The following values are all machine-learning estimates of the named functional's results, rather than calculations or measurements. Some random noise has been added.

Density functional theory with ML-predicted r2SCAN puts the interfacial dopant segregation energy for an interstitial B atom where Ir meets SiGe(110) (remark: an idealized interface) at about -2.4 eV.
System: one Se atom in place of a host Si atom at the junction of Au3Zn and Si(111) (remark: an idealized interface); functional: ML-predicted r2SCAN; bulk-to-interface segregation energy: -2.2 eV.
With ML-predicted r2SCAN, the segregation energy (dopant energy at the best interface site minus that inside the semiconductor) for Ru at an interstitial site at the junction of PdSi (MnP type) and SiGe(110) (remark: an idealized interface) is -2.1 eV.
At the ML-predicted r2SCAN level, the energy of segregation (dopant at the optimal interface site minus dopant in the semiconductor) for the Ru_i defect in the interfacial region of BaGe/Si(001) (remark: an idealized interface) is -0.6 eV.
We consider N at a site normally held by Si in the interfacial region of amorphous Sn0.6Zn0.4O1.6/Si(001) (remark: an idealized interface; a learned potential made the glass), for which the ML-predicted r2SCAN dopant segregation energy (best interface site relative to the semiconductor interior, negative if the interface is preferred) is about -1.7 eV.
For a system consisting of the Pd (fcc)/SiGe(110) heterointerface hosting Co at an interstitial site (remark: an idealized interface), the ML-predicted r2SCAN interfacial segregation energy (energy at the preferred interface site, taking the semiconductor interior as zero) is about -2.4 eV.
Next is the Te-on-Ge substitution located at the Ge(111)/Pd2Si (Fe2P type) boundary (remark: an idealized interface), where ML-predicted r2SCAN puts the best-site segregation energy at about -1.9 eV.
Our ML-predicted r2SCAN estimate of the dopant segregation energy for S on the Ge sublattice at the plane of contact between Zr2Si and Ge(001) (remark: an idealized interface) is -3.1 eV.
The ML-predicted r2SCAN value of the best-site segregation energy for the B interstitial at the plane of contact between YRh5 and Si(110) (remark: an idealized interface) is -3.6 eV.
We consider the AuSn/Si(001) interface with S at an interstitial site (remark: an idealized interface), for which the ML-predicted r2SCAN bulk-to-interface transfer energy (dopant energy at the best interface site minus that in the semiconductor) is about -4.1 eV.
ML-predicted r2SCAN best-site segregation energy (interface minus semiconductor interior) for the Ti interstitial placed at the V-on-Si(110) interface (remark: an idealized interface): -2.5 eV.
Evaluating the dopant segregation energy for an interface between NbH2 (relaxed from COD 9009022) and Si(110) containing O at an interstitial site (remark: an idealized interface) with ML-predicted r2SCAN gives 0.2 eV.
The ML-predicted r2SCAN best-site segregation energy (interface minus semiconductor interior) for the Ta interstitial placed at the Y (hcp)-on-Ge(111) interface (remark: an idealized interface) is about -2.2 eV.
